Estimates from a network trained on simulations for materials that may not exist.

compound, space group, case, functional, remark, result
rock salt-structured HfN(110)/Ni(111) interface, -, -, ML-r2SCAN+rVV10, this method failed a lab check, ideal work of separation (W_sep) 3.91 J m⁻²
In2AsP, P3m1, (11-20) surface, ML-r2SCAN+rVV10, -, E_surf 0.69 J m⁻²